Surrogate-model predictions for known or invented materials.

formula & space group & system & theory & ionization energy [eV] \\
\hline
La3GdSe6 & P21/c & (100) surface & ML-r2SCAN & 5.56 \\
spinel-type Li$_2$MoO$_4$ & - & (1 1 0) facet & ML-r2SCAN+U+rVV10 & 7.59 \\